Estimates, from a fitted model

For each compound: ML-estimated elastic modulus [GPa]; ML-estimated modulus of rigidity [GPa]
CrAsPd, 106 38.7
Nb0.92Ir0.08Fe0.99, 245 89
Hf3GeC2, 304 125
Zr2Ba3O7, 174 70
CGeNZr, 198 77
P4/mbm Ho2CoGe2, 150 59
VGe, 226 93
Fe0.95Ni0.05, 191 73
Ta7Ga6, 259 100